Values estimated by a neural network for materials that may not exist (not first-principles results).

Calculations on a MgSiN2(100)/CuGaSe2(110) stack with ML-r²SCAN+rVV10 with HSE06 band edges yield a valence band lineup (MgSiN2 measured from CuGaSe2) of -1.55 eV.
Calculations on a KF(100)/K2S3(110) stack with ML-r²SCAN+rVV10 with HSE06 band edges yield a valence band lineup (KF measured from K2S3) of -3.69 eV.
Calculations on a PtO2(100)/Si(110) stack, fit 2 with ML-r²SCAN+rVV10 with HSE06 band edges yield a valence band lineup (PtO2 measured from Si) of -0.88 eV.
With ML-r²SCAN+rVV10 with HSE06 band edges, we obtain for a LaOF(101)/cubic ZrO2(111) stack a valence band lineup (LaOF measured from ZrO2) of 0.18 eV.
Calculations on P4/nmm BaHfN2(001) on P4/nmm WO3(001) with ML-r²SCAN+rVV10 with HSE06 band edges yield a valence band lineup (BaHfN2 measured from WO3) of 1.73 eV.
Calculations on Fddd RuAl2(111) on F-43m SiGe(110) with ML-r²SCAN+rVV10 with HSE06 band edges yield a valence band lineup (RuAl2 measured from SiGe) of 0.50 eV.
With ML-r²SCAN+rVV10 with HSE06 band edges, we obtain for a Gd2Sn2O7(110)/Sb2Te3(0001) stack (remark: 4f levels left out) a valence band lineup (Gd2Sn2O7 measured from Sb2Te3) of -2.15 eV.
With ML-r²SCAN+rVV10 with HSE06 band edges, we obtain for a RbNdS2(10-11)/GaP(110) stack (remark: 4f levels left out) a valence band lineup (RbNdS2 measured from GaP) of -0.81 eV.
Calculations on a SrO(100)/ZrSiO4(100) stack with ML-r²SCAN+rVV10 with HSE06 band edges yield a valence band lineup (SrO measured from ZrSiO4) of 1.79 eV.
With ML-r²SCAN+rVV10 with HSE06 band edges, we obtain for a hexagonal CdSe(11-20)/NaF(100) stack a valence band lineup (CdSe measured from NaF) of 3.56 eV.
With ML-r²SCAN+rVV10 with HSE06 band edges, we obtain for a MgSb2O6(001)/SiSe2(100) stack a valence band lineup (MgSb2O6 measured from SiSe2) of -0.92 eV.
With ML-r²SCAN+rVV10 with HSE06 band edges, we obtain for a ZnSe(100)/LaAsTe(101) stack a valence band lineup (ZnSe measured from LaAsTe) of -0.77 eV.
Calculations on an Ag2ZnSnS4(001)/Ca2Ta2O7(110) stack with ML-r²SCAN+rVV10 with HSE06 band edges yield a valence band lineup (Ag2ZnSnS4 measured from Ca2Ta2O7) of 0.83 eV.
Calculations on a K2Pt(110)/BaO2(001) stack, fit 2 with ML-r²SCAN+rVV10 with HSE06 band edges yield a valence band lineup (K2Pt measured from BaO2) of 1.67 eV.
With ML-r²SCAN+rVV10 with HSE06 band edges, we obtain for a CuBS2(110)/BiOCl(001) stack a valence band lineup (CuBS2 measured from BiOCl) of 2.28 eV.
Calculations on P-1 CaGe2O5(10-1) on Pnma LaRhO3(001) with ML-r²SCAN+rVV10 with HSE06 band edges yield a valence band lineup (CaGe2O5 measured from LaRhO3) of -1.99 eV.
Calculations on F-43m AlAs(110) on Fm-3m RbBr(100) with ML-r²SCAN+rVV10 with HSE06 band edges yield a valence band lineup (AlAs measured from RbBr) of 1.86 eV.
Calculations on a ZnP2(001)/La2SiO5(100) stack with ML-r²SCAN+rVV10 with HSE06 band edges yield a valence band lineup (ZnP2 measured from La2SiO5) of 2.48 eV.
Calculations on a La2Sn2O7(100)/CaSb2O6(10-12) stack with ML-r²SCAN+rVV10 with HSE06 band edges yield a valence band lineup (La2Sn2O7 measured from CaSb2O6) of 1.06 eV.
Calculations on a Ta3N5(001)/Ge(100) stack with ML-r²SCAN+rVV10 with HSE06 band edges yield a valence band lineup (Ta3N5 measured from Ge) of -1.96 eV.
With ML-r²SCAN+rVV10 with HSE06 band edges, we obtain for a BaZnOS(110)/ZrS2(0001) stack a valence band lineup (BaZnOS measured from ZrS2) of 0.99 eV.
With ML-r²SCAN+rVV10 with HSE06 band edges, we obtain for a SnSb2Te4(0001)/GaSb(111)A stack a valence band lineup (SnSb2Te4 measured from GaSb) of -0.43 eV.
With ML-r²SCAN+rVV10 with HSE06 band edges, we obtain for a Sc2O3(100)/YAlO3(100) stack a valence band lineup (Sc2O3 measured from YAlO3) of 0.57 eV.
With ML-r²SCAN+rVV10 with HSE06 band edges, we obtain for a NaBr(100)/RbO(011) stack a valence band lineup (NaBr measured from RbO) of -3.99 eV.